These notes report only estimates from a machine-learned model of what the named methods would give, not calculations or measurements. Some random noise has been added.

For a system consisting of the nearest-neighbour pair of Re on the In sublattice and the P monovacancy in zinc-blende InP (remark: all defects neutral), the surrogate HSE06 defect-pair binding energy is 0.0 eV.
Modelling an overlayer of NiAl(110) on Ti-ended TiB2(0001) (aluminium diboride structure) with C at 8.0 atoms per nm² at the buried interface (remark: not checked against measurements) with surrogate r2SCAN, one finds that the relaxed work of separation (impurity left on the energetically preferred surface) is about 3.6 J/m².
Here the neutral-pair binding energy (positive when the pair is more stable than its separate neutral parts) for Be at a site normally held by Ga directly beside the Cr-on-Ga substitution in GaSb (F-43m) is given by surrogate HSE06 as about 0.4 eV.
Note that the surrogate r2SCAN segregation energy (negative when the best interface site is more stable than a site inside the semiconductor) for a single Cr interstitial located at the Si(111)/Ca boundary (remark: an idealized interface) is -1.2 eV.
